Estimated by a model fitted to DFT

| formula | method | remark | W_sep [J/m2] |
|---|---|---|---|
| TiAl(001) (P4/mmm) covered by Na(100) (Im-3m) | ML-predicted r2SCAN+rVV10 | - | 1.06 |
| Cmcm Y3Ge4(001) on Pnma NdScO3(100) | ML-predicted r2SCAN+rVV10 | this method failed a lab check: work of separation | 1.57 |
| I41/amd MoB(001) on R-3m Ca2AsI(10-14) | ML-predicted r2SCAN+rVV10 | this method failed a lab check: work of separation | 1.19 |
| Pmmn Ag3Sn(001) on Fm-3m PtSn2(111) | ML-predicted r2SCAN+rVV10 | - | 1.18 |
| W(110) on PdSi(111) (MnP structure) | ML-predicted r2SCAN+rVV10 | this method has passed no lab check, and failed one on pairs that react | 4.24 |
| MgGeO3(110) (C2/c) covered by VB(010) (Cmcm) | ML-predicted r2SCAN+rVV10 | this method failed a lab check: work of separation | 1.99 |
| I4/mcm Mo5Si3(100) on Pnma Ni2Si(001) | ML-predicted r2SCAN+rVV10 | - | 4.09 |
| LaNbO4(22-1) (C2/c) covered by MgBr2(0001) (P-3m1) | ML-predicted r2SCAN+rVV10 | - | 0.5 |
| Te(10-10) (P3_121) covered by XeF2(101) (I4/mmm) | ML-predicted r2SCAN+rVV10 | - | 0.2 |
| CuAlO2(11-20) (R-3m) covered by InSb(100) (F-43m) | ML-predicted r2SCAN+rVV10 | - | 0.72 |
| OsAl2(001) (I4/mmm) covered by Co(100) (Fm-3m) | ML-predicted r2SCAN+rVV10 | this method failed a lab check: work of separation | 3.23 |
| ScPtSb(100) (F-43m) covered by TiIr3(100) (Pm-3m) | ML-predicted r2SCAN+rVV10 | this method failed a lab check: work of separation | 3.3 |
| R-3c Ni3C(10-14) on P6422 TaSi2(10-10) | ML-predicted r2SCAN+rVV10 | - | 5.13 |
| I4/mmm NbPd3(001) on P4/nmm BiOBr(001) | ML-predicted r2SCAN+rVV10 | this method failed a lab check: work of separation | 0.97 |
| Au(001)/KCl(110) interface | ML-predicted r2SCAN+rVV10 | this method failed a lab check: a work of adhesion's change between two substrates | 0.47 |
| Pnma TiSi(210) on P63/mmc Tc(0001) | ML-predicted r2SCAN+rVV10 | - | 4.25 |
| B13C2(0001) (R-3m) covered by YCo5(0001) (P6/mmm) | ML-predicted r2SCAN+rVV10 | - | 4.18 |
| Cmcm SrSn(001) on Pm-3m ZrRu(110) | ML-predicted r2SCAN+rVV10 | - | 2.09 |
| Pd4S(100) (P-42_1c) covered by HfH2(101) (I4/mmm) | ML-predicted r2SCAN+rVV10 | - | 3.42 |
| TiSi2(001) (Fddd) covered by Mo2GaC(0001) (P6_3/mmc) | ML-predicted r2SCAN+rVV10 | - | 4.79 |
| Cu3Au(111)/β-gallia-structured Ga2O3(100) interface | ML-predicted r2SCAN+rVV10 | this method failed a lab check: a work of adhesion's change between two substrates | 0.75 |
| Pd2B(101) (Pnnm) covered by TiAl(101) (P4/mmm) | ML-predicted r2SCAN+rVV10 | - | 4.09 |
| CoF2(101) (P4_2/mnm) covered by Ta2O5(100) (C2/c) | ML-predicted r2SCAN+rVV10 | - | 2.25 |
| Ni3S2(10-11) (R32) covered by Cu(110) (Fm-3m) | ML-predicted r2SCAN+rVV10 | - | 2 |
| Ru(10-10) (P6_3/mmc) covered by PtSi(011) (Pnma) | ML-predicted r2SCAN+rVV10 | - | 3.83 |
| ZrO2(100) (P4_2/nmc) covered by Nb2O5(100) (C2/c) | ML-predicted r2SCAN+rVV10 | - | 1.58 |
| Nb3Ge(110) (Pm-3n) covered by HoTl(110) (Pm-3m) | ML-predicted r2SCAN+rVV10 | - | 3.16 |
| P63/mmc Ti2GaC(0001) on I41/amd WB(001) | ML-predicted r2SCAN+rVV10 | - | 5.44 |
| Pnma IrSi(011) on R-3m Y2C(10-14) | ML-predicted r2SCAN+rVV10 | - | 3.14 |
| YPd3(111) (Pm-3m) covered by Cu3Ge(001) (Pmmn) | ML-predicted r2SCAN+rVV10 | - | 2.77 |
| YbHg(110) (Pm-3m) covered by MoP(10-11) (P-6m2) | ML-predicted r2SCAN+rVV10 | - | 2.69 |
| ZnSnO3(11-20) (R3c) covered by Ta(100) (Im-3m) | ML-predicted r2SCAN+rVV10 | this method failed a lab check: work of separation | 3.88 |